Surrogate-model predictions

Pmmn Cu3Sn(021) on P4/nmm PaAs2(001) by ML-predicted r²SCAN+rVV10 → work of separation 1.42 J m-2
SiC(110) [F-43m] deposited on Hg3S2Cl2(100) by ML-predicted r²SCAN+rVV10 → work of separation 1.74 J m-2
RuO2(100) deposited on TiRe(111) by ML-predicted r²SCAN+rVV10 → work of separation 5.21 J m-2
K(110) on N-ended Ti3AlN(111) (antiperovskite structure) by ML-predicted r²SCAN+rVV10 (remark: this method has passed no lab check, and failed one on pairs that react) → work of separation 1.08 J m-2
TiGe2(111) deposited on SrN6(011) by ML-predicted r²SCAN+rVV10 (remark: this method failed a lab check: work of separation) → work of separation 0.44 J m-2
GdSb(100) deposited on cubic CdSe(100) by ML-predicted r²SCAN+rVV10 (remark: this method failed a lab check: work of separation) → work of separation 0.96 J m-2
HfN(100) deposited on V3Si(110) by ML-predicted r²SCAN+rVV10 → work of separation 3.5 J m-2
P-6m2 WC(11-20) on Pbcn CaNb2O6(100) by ML-predicted r²SCAN+rVV10 (remark: this method failed a lab check: work of separation) → work of separation 1.4 J m-2
P4/nmm PbBrF(001) on Fm-3m PbSe(110) by ML-predicted r²SCAN+rVV10 → work of separation 0.33 J m-2
polar orthorhombic ZrO2(100) deposited on ferroelectric orthorhombic HfO2(100) by ML-predicted r²SCAN+rVV10 → work of separation 3.39 J m-2
Cu3Ge(100) deposited on ZrRu(111) by ML-predicted r²SCAN+rVV10 → work of separation 3.66 J m-2
Cr5B3(001) deposited on α-W(110) by ML-predicted r²SCAN+rVV10 → work of separation 6.59 J m-2
KDyS2(0001) deposited on LiBr(110) by ML-predicted r²SCAN+rVV10 → work of separation 0.28 J m-2
Nb3Te(110) deposited on Nb5Te4(100) by ML-predicted r²SCAN+rVV10 → work of separation 2.45 J m-2
CoPt(001) deposited on AgAlTe2(101) by ML-predicted r²SCAN+rVV10 (remark: this method failed a lab check: work of separation) → work of separation 2.35 J m-2
SiTe2(0001) deposited on Cu(100) by ML-predicted r²SCAN+rVV10 → work of separation 1.57 J m-2